crystal	space group	theory	hole polaron mass [m_e]
PrPS	Pnma	ML-r2SCAN+rVV10 and r2SCAN	1.18
NaLiMg3Ga2Te7	Pma2	ML-r2SCAN+rVV10 and r2SCAN	0.97
Ba4Ga2Te2Se5	P4/mbm	ML-r2SCAN+rVV10 and r2SCAN	1.51
Sc4B2Te6Se3	I-42m	ML-r2SCAN+rVV10 and r2SCAN	0.44
Mg2ScNbO6	R3	ML-r2SCAN	7.0
Ca9Mg2Cd4O15	I41/a	ML-r2SCAN	5.7
Na4Zn2SnGeS8	P1	ML-r2SCAN+rVV10 and r2SCAN	2.09
B2GeO4F2	Pnma	ML-r2SCAN	10.4